Summary
Ca₃N₇P₃
ML-estimated high-frequency permittivity: 4.30
Summary
Cd₀.₉₅Zn₀.₀₅As₂
ML-estimated high-frequency permittivity: 11.3